Rough figures, taken from calculations and perturbed at random

approximate HSE06 gives Sr on Hf's site next to Sr on Hf's site in monoclinic HfO2 (remark: the host may rearrange around Sr_Hf–Sr_Hf(0); the host may rearrange around Sr_Hf(0)) a binding energy (positive if they attract) (Sr_Hf(0) + Sr_Hf(0) → Sr_Hf–Sr_Hf(0)) of 1.54 eV.